{"formula": "InGaAs₂(100) [zincblende (110)] with a Ge₂Sb₂Te₅(0001) overlayer", "xc": "ML-r2SCAN+rVV10", "remark": "this method failed a lab check", "work of separation per unit area [J/m2]": 0.3}
{"formula": "MnTa2NbS6", "sg": "P-1", "case": "(010) surface", "xc": "an ML model of the study of adsorption in HSE06+D4 (starting from r2SCAN's structures)", "HSE06+D4 adsorption energy of hydrogen [eV]": -0.2}
{"formula": "In₅Fe₃Ru₂", "sg": "P3m1, trigonal", "xc": "ML-r2SCAN", "bulk modulus B0 [GPa]": 107}
{"formula": "NaAgMoO₄", "sg": "Imma, orthorhombic", "xc": "ML-r2SCAN", "heat of formation [eV atom⁻¹]": -1.8}